Machine-learning estimates, not calculations

We ran surrogate r²SCAN+rVV10 on the cubic Ca(111)/tetragonal HfSiS(001) interface and found that its work of separation is 1.27 J/m². We ran surrogate r²SCAN+rVV10 on the cubic GeTe(100)/defect chalcopyrite ZnIn₂Te₄(100) interface and found that its work of separation is 0.28 J/m².